Machine-learning estimates, not calculations

At the ML-estimated HSE06 level, F at an interstitial site paired with substitutional Ge on the C site at nearest-neighbour distance in diamond shows a binding energy (positive if they attract) (Fermi level at mid-gap) of -0.27 eV.
According to ML-predicted HSE06, N on O's site next to a vacancy of Zr in monoclinic ZrO2 in P21/c (remark: shallow levels aren't counted) has a transition level above valence band (0/-2) of 2.83 eV.
At the ML-predicted HSE06 level, the Cr_C substitutional defect and the Mg-on-Si substitution side by side in 4H-SiC (remark: shallow levels aren't counted) shows a transition level above valence band (0/-1) of 2.09 eV.
According to ML-predicted HSE06, Ti replacing a Hf atom next to an extra, interstitial Cr atom in monoclinic HfO2 in P21/c (remark: shallow levels aren't counted) has a transition level above valence band (0/-1) of 4.13 eV.
According to surrogate HSE06, Ca on the Al site next to Zn at an Al site in α-Al2O3 (remark: shallow levels aren't counted) has a +1/0 level, VBM-referenced of 0.67 eV.